{"formula": "Cl6H12N4PbPt", "sg": "Cmce, no. 64", "xc": "ML-r2SCAN+rVV10", "valence-band hole effective mass [m_0]": 1.29}
{"formula": "Br3Li2Tl", "sg": "P21, no. 4", "xc": "ML-r2SCAN+rVV10", "valence-band hole effective mass [m_0]": 1.89}
{"formula": "elpasolite BiCs2F6K", "xc": "ML-r²SCAN", "valence-band hole effective mass [m_0]": 3.5}
{"formula": "C2O5P2Sb2Se5", "sg": "P-1, no. 2", "xc": "ML-r2SCAN+rVV10", "valence-band hole effective mass [m_0]": 1.83}
{"formula": "Li2Co(SO4)2", "sg": "P21/c", "xc": "ML-r2SCAN+U", "valence-band hole effective mass [m_0]": 9.7}
{"formula": "Ba2O2S2Sn", "sg": "Cm, no. 8", "xc": "ML-r²SCAN", "valence-band hole effective mass [m_0]": 1.41}
{"formula": "Al4As6B2K3O21Rb3", "sg": "Fdd2, no. 43", "xc": "ML-r²SCAN", "valence-band hole effective mass [m_0]": 12.2}
{"formula": "AsHLi2", "sg": "I4mm, no. 107", "xc": "ML-r²SCAN", "valence-band hole effective mass [m_0]": 0.56}